Rough figures, taken from calculations and perturbed at random

A single F atom replacing O directly beside the Al_Zr substitutional defect in monoclinic ZrO2 was studied in approximate HSE06, where its +1/0 ionization level above the VBM equals 0.49 eV. Within approximate HSE06, a Nb atom occupying a Hf site paired with Si at a Hf site in baddeleyite-type HfO2 is found to have an energy of the 0/-1 transition above the valence band top of 4.56 eV. Within approximate HSE06, substitutional Ti on the Si sublattice next to interstitial F in 4H-SiC is found to have a stabilization energy of the pair in Ti_Si(0) + F_i(-1) → Ti_Si–F_i(-1) of 0.87 eV. The nearest-neighbour pair of N substituting for P and S on the P sublattice in zinc-blende GaP was studied in approximate HSE06, where its binding energy (Fermi level at the valence band's top) equals 0.21 eV. One P atom in place of a host N atom in the first coordination shell of the Be-on-Ga substitution in wurtzite GaN was studied in approximate HSE06 (remark: Be_Ga–P_N can rearrange into a lower defect), where its stabilization energy of the pair in Be_Ga(-1) + P_N(0) → Be_Ga–P_N(-1) equals 0.17 eV. The N-on-O substitution and one In atom in place of a host Sn atom on neighbouring sites in litharge-type SnO was studied in approximate HSE06, where its pair binding energy for a Fermi level at mid-gap equals 0.06 eV. One C atom in an interstitial position and an interstitial O atom side by side in silicon was studied in approximate HSE06, where its binding energy of the neutral pair equals 1.2 eV. A nearest-neighbor pair of N replacing a B atom and C substituting for B in h-BN (P63/mmc) was studied in approximate HSE06 (remark: some electrons of C_B–N_B(-2) may be the host's own; the host may rearrange around N_B(-1)), where its charge-conserving binding energy for C_B(-1) + N_B(-1) → C_B–N_B(-2) equals 1.46 eV. A single Si atom replacing Al in the first coordination shell of a vacant O site in θ-Al2O3 (C2/m) was studied in approximate HSE06 (remark: Si_Al–v_O(+3) has rearranged away from the named sites), where its transition level above valence band (+3/+1) equals 2.85 eV. Migration of interstitial gold in Y3Al5O12 (Ia-3d) (garnet, charge +1) was studied in approximate r2SCAN, where its migration barrier (in all three dimensions) equals 0.71 eV. Ag in interstitial configuration [+1] in InGaZnO4 (P2/m) (ordered crystalline) was studied in approximate r2SCAN, where its migration barrier (along [0 1 0]) equals 0.54 eV. Within approximate HSE06, the first-neighbour pair formed by substitutional Zr on the Ga site and the Be-on-Ga substitution in β-Ga2O3 is found to have a binding energy in the neutral charge state of 3.44 eV.